Estimated by a model fitted to DFT

ZrO2 (P42/nmc), Mg hopping via vacancies, tetragonal, on Zr's site, paired with a vacancy of Zr, charge -6 by ML-r2SCAN => migration enthalpy 2.6 eV
monoclinic HfO2, complex of iodine on the oxygen site and silicon replacing a hafnium atom by ML-predicted HSE06 (remark: shallow levels aren't counted) => ε(+5/+3) referenced to the valence band edge 0.58 eV
Ge (Fd-3m), interstitial Ta diffusion, diamond-cubic, charge +1 by ML-estimated r2SCAN => kinetic barrier to long-range diffusion 1.67 eV
hexagonal GaN, K_Ga-Y_Ga pair by surrogate HSE06 => binding energy of the pair in charge state +1 0.17 eV